Estimates, from a fitted model

For each compound: ML-estimated characteristic Debye temperature [K]; ML-estimated α_L [10⁻⁶/K]
SrGe3Mo [I4mm] 304 13.2
Lu6Bi21Rh7 149 14.1
Na3LuC3O9 397 19.9
Nd3TiP5 342 12.2
Ag3Zn2NbO6 292 7.5
LuSi2Os3 323 7.3
Cu6W6C 363 8.2
SbPdO 273 11.2
Zr4Pd2S 208 10.1
Sr3PrSi4P2Pd6 280 13.2
LaPt0.65Si1.35 [P6/mmm] 314 11.1
SrNiGe3 321 16.1
Au0.8Pt0.2 180 12.8
AsOs6 355 5.8
Ta5Ga4Bi5 215 10.0
LaNi2P1.08Ge0.92 376 14.0
TeP2Ru2 381 9.0
LuFe7.75Ga4.25 376 12.2
Ca0.96Sr0.04Te [Fm-3m] 244 15.3
Tl0.8Ag0.2Ni2Se2 180 18.5
Ca0.9Sr0.1Ni1.91P2 435 14.2
K0.95Ni1.86Se1.2S0.8 225 26.6
La5As2 209 11.9
La3NbZn3Ge2O14 396 8.3
Eu3ZrNi5 [P63/mcm] 213 15.3
HfCu2Al [Fm-3m] 313 13.3
Ba2MgSe3 215 15.6
KBi 127 33.7
EuNiTl 174 18.6
V0.92Nb0.08 360 8.3
LaCo6P6 532 10.5
Li0.88Nb3O0.5N3.5 472 9.0